Neither calculated nor measured, every value below is a machine-learned model's estimate of what the named method would find. Some random noise has been added.

The ML-estimated r2SCAN+rVV10 separation energy per unit area (after relaxation, impurity kept on the side that minimizes the energy) for an overlayer of Cr(110) on rock salt-type VN(110) with N impurities at 1.3e15 cm⁻² at the buried interface (remark: this method has passed no lab check, and failed one on pairs that react) is about 2.3 J m⁻².
For the Ru(0001)/B-terminated aluminium diboride-type ScB2(11-21) boundary decorated with F at a coverage of 1/2 ML (remark: not checked against measurements), the relaxed work of separation expected from ML-estimated r²SCAN is 0.28 J m⁻².
In ML-estimated r²SCAN, the interfacial work of separation associated with Rh(001) on fluorite-type ThO2(111) with 1/4 ML of C between them (remark: not checked against measurements) is about 0.70 J m⁻².
For the Ni(111)-on-spinel-type MgGa2O4(001) interface carrying 6.5e14 atoms/cm² of S (remark: this method failed a lab check: a work of adhesion's change between two substrates), the relaxed work of separation (impurity left on the energetically preferred surface) expected from ML-estimated r2SCAN+rVV10 is 0.5 J m⁻².
For the Al(001)-on-rock salt-type VN(001) interface carrying Al at 8.0 atoms per nm² (remark: not checked against measurements), we find the ML-estimated r²SCAN relaxed adhesion energy (work per area to split the interface, minimized over which surface keeps the impurity) to be 0.8 J m⁻².
Estimated work of separation (relaxed separated slabs minus the joined interface, per unit area, with the impurity on its preferred side) for a layer of Sn(100) on a substrate of β-YF3-type YF3(010) with Cl at a coverage of 1.17 ML sandwiched between them (remark: this method failed a lab check: a work of adhesion's change between two substrates) (ML-estimated r2SCAN+rVV10): 0.5 J m⁻².
The ML-estimated r2SCAN+rVV10 value of the relaxed work of separation (cost per unit area of detaching the film, with the impurity on the more favourable face) for the AgMg(110)/ZrO2(111) (baddeleyite type) boundary decorated with 7.4e14 atoms/cm² of C (remark: this method failed a lab check: a work of adhesion's change between two substrates) is 1.10 J m⁻².
For HfO2(-111) (baddeleyite type) coated with Au(111), with 4.6 atoms of C per square nanometre at the boundary (remark: this method failed a lab check: a work of adhesion's change between two substrates), we find the ML-estimated r2SCAN+rVV10 work of separation after relaxation to be 0.4 J m⁻².
Note on antifluorite-type Na2O(111) covered first with 8.7e14 atoms/cm² of F and then with Cr(110) (remark: not checked against measurements): work of separation (relaxed separated slabs minus the joined interface, per unit area, with the impurity on its preferred side) with ML-estimated r²SCAN is about 0.3 J m⁻².
